These calculated values have been blurred a little, so none is exact.

The approximate r2SCAN+rVV10 with HSE06 band edges value of the barrier height for holes going from Ba3As2O8 to MgRh2O4 for rhombohedral Ba3As2O8(0001) on top of cubic MgRh2O4(111) is about -2.10 eV.
The binding energy of the complex (neutral pair from neutral constituents, > 0 is attractive) that approximate DFT-HSE06 assigns to the Sc–Sc complex (Sc_Al–Sc_Al) in wurtzite aluminium nitride is -0.07 eV.
Within approximate DFT-HSE06, the binding energy of the complex ((Mg_Al-V_Al) (q = -2) formed from Mg_Al (q = -1) + V_Al (q = -1), > 0 is attractive) for Mg on Al's site next to a vacancy of Al in theta-Al2O3 (C2/m) (remark: Mg_Al–v_Al can rearrange into a lower defect) comes to about 0.15 eV.
For the barrier height for holes going from Ge to Si of the interface of Ge on Si(111), approximate DFT-r2SCAN yields 0.58 eV.
When Ti3Be on an amorphous Al2O3 substrate (remark: a learned potential made the glass) is treated with approximate DFT-r2SCAN, the unrelaxed W_sep is about 3.98 J m-2.
For Cu as an interstitial at the interface of Al0.25Ga0.75As on GaAs(001) (1.56×10¹⁴ per cm²), approximate DFT-HSE06 gives the energy of an interstitial in GaAs away from the interface, relative to the main interface site as about 0.12 eV.
With the approximate DFT-HSE06 functional, the impurity segregation energy (interface minus bulk Si0.5Ge0.5) for substitutional Ga on Ge or Si sites at the Si0.5Ge0.5/Si(111) interface (sheet concentration of 1.95×10¹⁴ atoms/cm²) (remark: the alloy is an ordered stand-in) works out to -0.02 eV.
Q: What is the approximate DFT-HSE06 three-dimensional migration energy for migration of the Si interstitial in LaAlO3 (lanthanum aluminum oxide) (R-3c, rhombohedral, rhombohedral, net charge 0) (remark: r2SCAN's barrier changed by -0.34 eV from the smaller supercell to the larger, so it may not be converged in the cell's size)? A: about 1.40 eV.
Here the p-type Schottky barrier for an orthorhombic PtGe2(110) contact on cubic Cu3VS4(110) (remark: this method failed a lab check: a barrier's change between two metals on one substrate) is given by approximate r2SCAN+rVV10 with HSE06 band edges as 1.1 eV.
The barrier height for electrons going from In0.125Ga0.875N to Al0.25Ga0.75N obtained with approximate HSE06+SOC for the InxGa1−xN (x = 0.125)/AlxGa1−xN (x = 0.25) interface, coherently strained to (0001)-oriented GaN is 0.5 eV.
In approximate DFT-r2SCAN, the upper-bound migration barrier for 3D percolation associated with migration of the H interstitial in Si2N2O (disilicon dinitride oxide) (Cmc2_1, orthorhombic, orthorhombic, singly positive) is about 2.8 eV.
